Calculated results with some random noise added

hexagonal GaN, complex of the Mn_Ga substitutional defect and the Li_Ga substitutional defect at nearest-neighbour separation; approximate HSE06; transition level above valence band (0/-1): 0.89 eV